Estimates for ideal, clean interfaces

{"compound": "SrAg5(0001) on a Mo2N(101) substrate", "method": "ML-estimated r²SCAN+rVV10", "work of separation [J/m²]": 2.7}
{"compound": "WP2(111) on a KHoS2(10-14) substrate", "method": "ML-estimated r²SCAN+rVV10", "remark": "this method failed a lab check: work of separation", "work of separation [J/m²]": 1}
{"compound": "BaSiO3(001) on a rhombohedral InSe(0001) substrate", "method": "ML-estimated r²SCAN+rVV10", "work of separation [J/m²]": 0.3}
{"compound": "Fm-3m TaN(100) on Pa-3 PdAs2(100)", "method": "ML-estimated r²SCAN+rVV10", "work of separation [J/m²]": 2.4}
{"compound": "NiAl(110) on Sc2Si2O7(110) (thortveitite structure)", "method": "ML-estimated r²SCAN+rVV10", "remark": "this method failed a lab check: a work of adhesion's change between two substrates", "work of separation [J/m²]": 0.8}
{"compound": "HgCdO2(100) on a NaTlO2(10-14) substrate", "method": "ML-estimated r²SCAN+rVV10", "work of separation [J/m²]": 1}
{"compound": "Pd3Sn(100) on a Fe3O4(100) substrate", "method": "ML-estimated r²SCAN+rVV10", "work of separation [J/m²]": 2.2}
{"compound": "I4/mmm WSi2(101) on Pm-3m SrZrO3(100)", "method": "ML-estimated r²SCAN+rVV10", "remark": "this method failed a lab check: work of separation", "work of separation [J/m²]": 1.9}
{"compound": "P-3m1 SrMg2Sb2(0001) on R-3m KYS2(0001)", "method": "ML-estimated r²SCAN+rVV10", "work of separation [J/m²]": 0.2}
{"compound": "Al(001)/rock salt-structured LiF(110)", "method": "ML-estimated r²SCAN+rVV10", "remark": "this method failed a lab check: a work of adhesion's change between two substrates", "work of separation [J/m²]": 0.4}
{"compound": "PtTe(0001) on a CuTe(001) substrate", "method": "ML-estimated r²SCAN+rVV10", "work of separation [J/m²]": 0.3}
{"compound": "InF3(10-14) on a LiTa3O8(110) substrate", "method": "ML-estimated r²SCAN+rVV10", "work of separation [J/m²]": 1.1}